Rough figures, taken from calculations and perturbed at random.

For the binding energy (> 0 is attractive) for neutral pair from neutral constituents of the N–S complex (N_P–S_P) in zinc-blende indium(III) phosphide (F-43m, No. 216), approximate HSE yields about -0.1 eV.
For a Σ13(134) grain boundary in Mo with O in hole 1, we find the approximate HSE06 (VASP, on a learned potential's structure, coarse mesh) E_seg per defect to be -2.53 eV.
Turning to the Hf–vacancy complex (Hf_Ga–V_O) in beta-gallia (C2/m, No. 12), the approximate HSE binding energy (> 0 is attractive) for neutral pair from neutral constituents amounts to about -0.3 eV.
With exchange and correlation described by approximate r²SCAN, the E_seg (from bulk Si) for H_i at the Si0.5Ge0.5/Si(001) heterointerface (sheet concentration of 0.84×10¹⁴ atoms/cm²) (remark: the alloy is an ordered stand-in) is about 0.03 eV.
When the Zr–O complex (Zr_Y–O_i) in cubic yttrium(III) oxide is treated with approximate HSE, the binding energy (> 0 is attractive) for neutral pair from neutral constituents is 3.0 eV.
Here the binding energy (> 0 is attractive) for P_Si^• + Si_i′ -> (P_Si-Si_i)^× for P on Si's site next to interstitial Si in diamond cubic Si (Fd-3m) (remark: P_Si–Si_i(0) has rearranged away from the named sites) is given by approximate HSE as 1.5 eV.
For Mo0.5W0.5Te2/PtTeS bilayer (remark: unreliable, as it has next to no gap; this method failed a lab check: barrier for holes), the valence band lineup (PtTeS measured from Mo0.5W0.5Te2) expected from approximate r2SCAN+rVV10 with HSE06 band edges is -0.99 eV.
In the approximate HSE description of the In–Pt complex (In_Si–Pt_Si) in diamond cubic elemental silicon, the charge-state transition level (−1/0) referenced to the VBM is about 0.32 eV.
The table lists the approximate r2SCAN+rVV10 with HSE06 band edges valence band lineup (In2Se3-tet measured from ZrSe2) for ZrSe2/In2Se3-tet bilayer (remark: this method failed a lab check: barrier for holes) as about 0.6 eV.
For the valence band lineup (InGaP2 measured from PbS) for a film of InGaP2(100) (P-4m2) [zincblende (110)] on PbS(100) (Fm-3m), the approximate r2SCAN+rVV10 with HSE06 band edges value is about -0.2 eV.
According to approximate r²SCAN, the E_seg (relative to bulk Al0.25Ga0.75N) for In replacing Al or Ga at the interface of Al0.25Ga0.75N grown on GaN(0001) (sheet concentration of 0.71×10¹⁴ atoms/cm²) equals about 0.05 eV.
Applied to a film of Si(111) (Fd-3m) on InVO4(010) (Cmcm), approximate r2SCAN+rVV10 with HSE06 band edges gives the conduction band lineup (Si measured from InVO4) as -1.4 eV.
The approximate r2SCAN+rVV10 with HSE06 band edges value of the valence band lineup (BiOBr measured from phosphorene) for phosphorene/BiOBr bilayer (remark: this method failed a lab check: barrier for holes) is about -2.8 eV.
For a system consisting of the La–H complex (La_Hf–H_i) in hafnium zirconate (HfZrO4) (Pc, No. 7, atomically ordered alloy), the approximate HSE binding energy (> 0 is attractive) for neutral pair from neutral constituents is about 4.53 eV.
The approximate r2SCAN+rVV10 with HSE06 band edges value of the conduction band lineup (ZrSeS measured from PtTe2) for ZrSeS on PtTe2 (remark: unreliable, as it has next to no gap) is -0.37 eV.
If you need the conduction band lineup (MgS0.5Se0.5 measured from ZnSe0.875Te0.125) for the junction between ZnSeTe (Te fraction 0.125) and MgSSe (Se fraction 0.5) on a (001) ZnSe substrate, approximate HSE06 with spin–orbit coupling gives about 0.6 eV.
